Estimates from a network trained on simulations for real and hypothetical materials (not calculations):

1. silica (10-10) (P3221) covered by cesium fluoride (100) (Fm-3m), fit 2: ML-r2SCAN+rVV10 with HSE06 band edges E_v(CsF) - E_v(SiO2) 1.05 eV